Estimates for ideal, clean interfaces

Compound; Theory; Remark; Result
hexagonal cobalt(0001) grown on tetragonal pentaniobium trisilicide (110); ML-predicted r2SCAN+rVV10; -; work of separation per unit area 4 J m-2
antiperovskite Ti3AlN(110) grown on hexagonal tungsten diboride (0001); ML-predicted r2SCAN+rVV10; -; work of separation per unit area 5.3 J m-2
yttrium(0001) in contact with Al-terminated aluminum diboride (0001); ML-predicted r2SCAN+rVV10; this method has passed no lab check, and failed one on pairs that react; interface separation energy 2.8 J m-2
Ag(111) on TiAl-ended Ti3AlN(001) (antiperovskite structure); ML-predicted r2SCAN+rVV10; this method has passed no lab check, and failed one on pairs that react; interface separation energy 2.4 J m-2
nickel monoaluminide (110) in contact with Al2SiO5(001); ML-predicted r2SCAN+rVV10; this method failed a lab check: a work of adhesion's change between two substrates; interface separation energy 1.1 J m-2
trigonal titanium ditelluride (0001) grown on hexagonal silver cobalt oxide (0001); ML-predicted r2SCAN+rVV10; this method failed a lab check: work of separation; work of separation per unit area 1.2 J m-2
hexagonal scandium diboride (10-11) grown on hexagonal cadmium(10-10); ML-predicted r2SCAN+rVV10; -; work of separation per unit area 1.8 J m-2
Pm-3m BaSnO3(100) on Pca21 PtGeSe(100); ML-predicted r2SCAN+rVV10; -; work of separation per unit area 1.8 J m-2
tetragonal tungsten disilicide (001) grown on hexagonal carbon(0001); ML-predicted r2SCAN+rVV10; -; work of separation per unit area 0.5 J m-2
P21/m HfSe3(001) on Fm-3m BaTe(100); ML-predicted r2SCAN+rVV10; -; work of separation per unit area 0.3 J m-2
CuZn(110) on Ni2B(112) (CuAl2 structure); ML-predicted r2SCAN+rVV10; this method has passed no lab check, and failed one on pairs that react; interface separation energy 3.4 J m-2
orthorhombic dinickel germanide (101) grown on hexagonal palladium monotelluride (0001); ML-predicted r2SCAN+rVV10; -; work of separation per unit area 2.4 J m-2
Pca21 PtGeSe(010) on F-43m CuI(100); ML-predicted r2SCAN+rVV10; -; work of separation per unit area 0.6 J m-2
α-V3S(101) grown on tetragonal magnesium fluoride (110); ML-predicted r2SCAN+rVV10; this method failed a lab check: work of separation; work of separation per unit area 0.8 J m-2
rhombohedral KYS2(10-14) grown on cubic barium fluoride (110); ML-predicted r2SCAN+rVV10; -; work of separation per unit area 0.8 J m-2
hexagonal molybdenum monocarbide (10-11) grown on orthorhombic barium zinc fluoride (110); ML-predicted r2SCAN+rVV10; this method failed a lab check: work of separation; work of separation per unit area 1.6 J m-2